Surrogate-model predictions

| Crystal | Symmetry | System | Method | Result |
|---|---|---|---|---|
| tetragonal GeO2 | - | Te on the O site neighboring an interstitial Cr atom | surrogate DFT-HSE06 | pairing energy for Fermi level in the middle of the gap (isolated defects minus complex) 0.49 eV |
| bixbyite In2O3 | Ia-3 | Ga on In's site next to interstitial C | ML-estimated DFT-HSE06 | pairing energy for Fermi level at the conduction band minimum (isolated defects minus complex) 0.7 eV |
| β-Si3N4 | P63/m, No. 176 | Nb on the Si site neighboring an interstitial Mn atom | ML-predicted DFT-HSE06 | pairing energy for neutral pair from neutral constituents (isolated defects minus complex) 1.32 eV |
| monoclinic HfO2 | P21/c, No. 14 | Ca on the Hf site neighboring Ca on the Hf site | ML-estimated DFT-HSE06 | pairing energy for (Ca_Hf–Ca_Hf)^{0} from Ca_Hf^{0} + Ca_Hf^{0} (isolated defects minus complex) 0.58 eV |
| Ge | - | substitutional Be neighboring substitutional S | estimated DFT-HSE06 | pairing energy for (Be_Ge–S_Ge)^{0} from Be_Ge^{2-} + S_Ge^{2+} (isolated defects minus complex) 1.41 eV |
| zinc-blende Si0.5Ge0.5 | - | C on the Ge site neighboring a Si vacancy, alloy in an ordered configuration | estimated DFT-HSE06 | pairing energy for neutral pair from neutral constituents (isolated defects minus complex) 0.29 eV |
| zircon-type HfSiO4 | - | O vacancy neighboring an interstitial K atom | ML-DFT-HSE06 | pairing energy for neutral pair from neutral constituents (isolated defects minus complex) 2.5 eV |
| GaN | - | Mo on the Ga site neighboring an interstitial Cr atom | ML-DFT-HSE06 | pairing energy for (Mo_Ga–Cr_i)^{3+} from Mo_Ga^{+} + Cr_i^{2+} (isolated defects minus complex) -0.51 eV |
| rhombohedral LaAlO3 | R-3c | Nb on La's site next to Si on Al's site | ML-estimated DFT-HSE06 | pairing energy for Fermi level at the valence band maximum (isolated defects minus complex) -0.04 eV |
| 4H-SiC | P63mc, No. 186 | Be on the Si site neighboring H on the C site | ML-estimated DFT-HSE06 | pairing energy for (Be_Si–H_C)^{0} from Be_Si^{-} + H_C^{+} (isolated defects minus complex) 1.8 eV |
| diamond cubic Si | Fd-3m | Pd on Si's site next to interstitial Ni | ML-predicted DFT-HSE06 | pairing energy for (Pd_Si–Ni_i)^{0} from Pd_Si^{0} + Ni_i^{0} (isolated defects minus complex) 0.5 eV |
| monoclinic ZrO2 | P21/c, No. 14 | Ba on the Zr site neighboring C on the O site | ML-estimated DFT-HSE06 | pairing energy for Fermi level at the host's own trapped hole's level (isolated defects minus complex) 0.95 eV |